In place of calculations or measurements, all entries below give a machine-learned model's estimate of what the named method would yield. Some random noise has been added.

We report the estimated r2SCAN+rVV10 work of separation after relaxation for Fe(110) on MgSiN2(100) (β-NaFeO2 type) with sulfur impurities at 1.1e15 cm⁻² between them (remark: this method failed its lab check) as 0.50 J m⁻².
We report the estimated r2SCAN relaxed work of separation (cost per unit area of detaching the film, with the impurity on the more favourable face) for HfO2(001) (baddeleyite structure) covered first with an amount of fluorine equivalent to 1/3 ML and then with Sn(100) (remark: not checked against measurements) as about 1.16 J m⁻².
The short answer is that the estimated r2SCAN relaxed interfacial work of separation for the Fe(110)/Co-terminated CoSi(111) (FeSi type) stack with a sheet density of 6.0e14 nitrogen atoms per cm² between the layers (remark: not checked against measurements) is 2.87 J m⁻².
For the RuAl(110)/TaB(111) (CrB type) junction incorporating an amount of nitrogen equivalent to 0.31 ML (remark: this method has passed no lab check, and failed one on pairs that react), we find the estimated r2SCAN+rVV10 interfacial work of separation (both surfaces relaxed, impurity retained by the one that binds it more strongly) to be about 3.3 J m⁻².
Estimated r2SCAN+rVV10 puts the relaxed separation energy per unit area for TiN(001) on PtSi(011) (MnP type) with 1.1e15 titanium atoms per square centimetre between them (remark: this method has passed no lab check, and failed one on pairs that react) at about 3.5 J m⁻².
The predicted relaxed work of separation (cost per unit area of detaching the film, with the impurity on the more favourable face) for In(101) on LaGaO3(120) (orthorhombic perovskite type) with 8.8e14 atoms/cm² of carbon between them (remark: this method failed a lab check: a work of adhesion's change between two substrates), using estimated r2SCAN+rVV10, is 1.0 J m⁻².
The value we adopt for the estimated r2SCAN+rVV10 work of separation (relaxed separated slabs minus the joined interface, per unit area, with the impurity on its preferred side) of GeO2(101) (rutile structure) covered first with a sheet density of 9.7e14 boron atoms per cm² and then with Pt(111) (remark: this method failed a lab check: a work of adhesion's change between two substrates) is about 2.8 J m⁻².
Modelling TiN(001) in contact with SiO2(001) (α-cristobalite structure) across an interface containing oxygen at an areal density of 10.4 nm^-2 (remark: not checked against measurements) with estimated r2SCAN, one finds that the relaxed separation work (lower of the values for leaving the impurity on the film or on the substrate) is about 1.79 J m⁻².
We consider the Pd(001)/Y2SiO5(-111) (X2 oxyorthosilicate type) interface after the addition of 1.2e15 atoms/cm² of oxygen (remark: this method failed a lab check: a work of adhesion's change between two substrates), for which the estimated r2SCAN+rVV10 work of separation (relaxed, with the impurity staying on whichever surface gives the lower energy) is 0.6 J m⁻².
